Estimated by a model fitted to DFT

Formula  Theory  Work of separation per unit area [J/m²]
cubic Mo3Ga(111) on orthorhombic PtSi(100)  surrogate r2SCAN+rVV10  4.54